Estimated by a model fitted to DFT

- 4H-SiC, vanadium on the silicon site neighboring bismuth on the silicon site: surrogate hybrid DFT (HSE06) (remark: shallow levels aren't counted) transition level above valence band (+1/0) 1.53 eV
- HfO2 (space group Pca21), Se on O's site next to interstitial H: surrogate hybrid DFT (HSE06) binding energy (positive if they attract) (Se_O(0) + H_i(-1) → Se_O–H_i(-1)) 0.42 eV
- quartz (SiO2) (space group No. 154), Be(Si)–Al(Si) complex: ML-estimated hybrid DFT (HSE06) (remark: shallow levels aren't counted) transition level above valence band (-2/-3) 4.8 eV